Predictions of a model fitted to DFT for materials that may not exist (not calculations).

At the ML-r²SCAN+rVV10 shifted to the HSE06 gap level, BiRb3Te4 [P63mc] shows a no(589 nm) of 2.85.
At the ML-r²SCAN+rVV10 shifted to the HSE06 gap level, Ca2 Cl1 F2 I1 [P4mm] shows a no(589 nm) of 1.88.
At the ML-r²SCAN+U shifted to the HSE06 gap level, Cr1 Ge2 O24 Ti3 V6 [R3] shows a no(589 nm) of 2.41.
At the ML-r²SCAN shifted to the HSE06 gap level, NaBiCd2Br8 [I4/mmm] shows a no(589 nm) of 2.15.
According to ML-r²SCAN+U shifted to the HSE06 gap, Tl2FeCrCl6 [I4/mmm] has a no(589 nm) of 2.06.
According to ML-r²SCAN+U shifted to the HSE06 gap, Li1 Mo3 O8 Sm1 [P3m1] has a no(589 nm) of 2.70.
According to ML-r²SCAN+rVV10 shifted to the HSE06 gap, Ag1 Er2 Li1 Te4 [P-3m1] has a no(589 nm) of 3.40.
According to ML-r²SCAN shifted to the HSE06 gap, F12 Ni2 Sr1 Zn3 [R-3m] has a no(589 nm) of 1.50.
At the ML-r²SCAN+rVV10 shifted to the HSE06 gap level, Ag2 Cl6 Ru1 Tl1 [R-3] shows a no(589 nm) of 2.27.
At the ML-r²SCAN shifted to the HSE06 gap level, Al1 O8 Rb1 S2 [P-3m1] shows a no(589 nm) of 1.52.
According to ML-r²SCAN shifted to the HSE06 gap, Ca2 F7 Na3 [R3m] has a no(589 nm) of 1.38.
According to ML-r²SCAN+U shifted to the HSE06 gap, Sc3CrS6 [R-3] has a no(589 nm) of 3.27.
At the ML-r²SCAN shifted to the HSE06 gap level, YCu3Te3 [R-3] shows a no(589 nm) of 4.24.
According to ML-r²SCAN shifted to the HSE06 gap, Al2 Co1 Cr3 S8 [R3m] has a no(589 nm) of 3.19.
According to ML-r²SCAN+rVV10 shifted to the HSE06 gap, Br1 Cl3 Cs1 [I4/mmm] has a no(589 nm) of 1.96.
At the ML-r²SCAN shifted to the HSE06 gap level, Ra2LaBiO6 [R-3] shows a no(589 nm) of 2.10.